Output of a DFT surrogate for possibly hypothetical materials (not calculations).

ML-r2SCAN with HSE06 band edges run on BaAgSeF (P4/nmm, tetragonal), Fe_{Ag} center, in the growth environment that most promotes this defect (remark: further charges may be stable) finished: formation energy with the Fermi level at midgap = 0.8 eV